Estimates for ideal, clean interfaces

{"compound": "TaSi2(0001)/body-centered cubic W(110)", "method": "estimated r2SCAN+rVV10", "work of separation [J/m²]": 5.11}
{"compound": "I4/mmm Pt2Si(100) on Cmcm TiSi2(001)", "method": "estimated r2SCAN+rVV10", "work of separation [J/m²]": 2.88}
{"compound": "YPt2(100)/NbP(001)", "method": "estimated r2SCAN+rVV10", "work of separation [J/m²]": 3.62}
{"compound": "CoPt(100)/Pt3Si(10-1)", "method": "estimated r2SCAN+rVV10", "work of separation [J/m²]": 3.69}
{"compound": "Cu3Sn(100)/V3S(101)", "method": "estimated r2SCAN+rVV10", "work of separation [J/m²]": 2.59}
{"compound": "Pb(110)/NbP(001)", "method": "estimated r2SCAN+rVV10", "work of separation [J/m²]": 2.54}
{"compound": "Nd(0001)/Ti5Si3(0001)", "method": "estimated r2SCAN+rVV10", "work of separation [J/m²]": 2.79}
{"compound": "Ce(111)–C-terminated Ti3AlC(111) interface", "method": "estimated r2SCAN+rVV10", "remark": "this method has passed no lab check, and failed one on pairs that react", "work of separation [J/m²]": 3.49}
{"compound": "TaB2(10-11)/Ta2Ni(110)", "method": "estimated r2SCAN+rVV10", "work of separation [J/m²]": 4.91}
{"compound": "CaTi2O4(001)/hexagonal Co(10-10)", "method": "estimated r2SCAN+rVV10", "work of separation [J/m²]": 2.27}
{"compound": "P4/mmm CuAu(101) on P4/nmm AcOCl(001)", "method": "estimated r2SCAN+rVV10", "remark": "this method failed a lab check: work of separation", "work of separation [J/m²]": 0.55}
{"compound": "TiO(20-1)/TiAl(110)", "method": "estimated r2SCAN+rVV10", "work of separation [J/m²]": 3.11}
{"compound": "Im-3m V(100) on Cmcm ScGe(010)", "method": "estimated r2SCAN+rVV10", "work of separation [J/m²]": 2.74}
{"compound": "Ni3Sn4(100)/ZnAs2(100)", "method": "estimated r2SCAN+rVV10", "remark": "this method failed a lab check: work of separation", "work of separation [J/m²]": 1.72}
{"compound": "MoP(0001)/ThOS(001)", "method": "estimated r2SCAN+rVV10", "remark": "this method failed a lab check: work of separation", "work of separation [J/m²]": 2.6}
{"compound": "WC(10-10)/BiI3(01-12)", "method": "estimated r2SCAN+rVV10", "remark": "this method failed a lab check: work of separation", "work of separation [J/m²]": 0.52}
{"compound": "Y5Ge3(10-10)/TbZn(110)", "method": "estimated r2SCAN+rVV10", "work of separation [J/m²]": 2.33}
{"compound": "BiOI(001)/LiTa3O8(110)", "method": "estimated r2SCAN+rVV10", "work of separation [J/m²]": 0.14}
{"compound": "R-3m CdCl2(0001) on P-3m1 Sm2O2S(0001)", "method": "estimated r2SCAN+rVV10", "work of separation [J/m²]": 0.5}
{"compound": "Pd(110)/Bi2O2Te(101)", "method": "estimated r2SCAN+rVV10", "remark": "this method failed a lab check: work of separation", "work of separation [J/m²]": 1.9}
{"compound": "YNiSb(110)/SrS(100)", "method": "estimated r2SCAN+rVV10", "work of separation [J/m²]": 0.85}
{"compound": "Na(100)/LiH(100)", "method": "estimated r2SCAN+rVV10", "remark": "this method failed a lab check: work of separation", "work of separation [J/m²]": 0.18}
{"compound": "P6222 TaGe2(10-10) on Im-3m Ta(110)", "method": "estimated r2SCAN+rVV10", "work of separation [J/m²]": 4.07}
{"compound": "RuAl(110)–WO3(001) interface", "method": "estimated r2SCAN+rVV10", "remark": "this method failed a lab check: a work of adhesion's change between two substrates", "work of separation [J/m²]": 1.13}
{"compound": "Fd-3m NdPt2(110) on Pm-3m VIr3(110)", "method": "estimated r2SCAN+rVV10", "work of separation [J/m²]": 4.52}
{"compound": "Hf(0001)–CoSi(110) interface", "method": "estimated r2SCAN+rVV10", "remark": "this method has passed no lab check, and failed one on pairs that react", "work of separation [J/m²]": 3.91}
{"compound": "Nb4AlC3(0001)/cubic GaN(111)A", "method": "estimated r2SCAN+rVV10", "remark": "this method failed a lab check: work of separation", "work of separation [J/m²]": 4.84}
{"compound": "ZrTe3(001)/Co2B(101)", "method": "estimated r2SCAN+rVV10", "work of separation [J/m²]": 1.57}
{"compound": "V2GaC(0001)/V3Ge(111)", "method": "estimated r2SCAN+rVV10", "work of separation [J/m²]": 4.7}
{"compound": "Rh(111)–rutile-type SiO2(100) interface", "method": "estimated r2SCAN+rVV10", "remark": "this method failed a lab check: a work of adhesion's change between two substrates", "work of separation [J/m²]": 0.43}
{"compound": "WSi2(101)/ZrB2(0001)", "method": "estimated r2SCAN+rVV10", "work of separation [J/m²]": 4.53}
{"compound": "Bi(0001)–TiC(001) interface", "method": "estimated r2SCAN+rVV10", "remark": "this method has passed no lab check, and failed one on pairs that react", "work of separation [J/m²]": 0.64}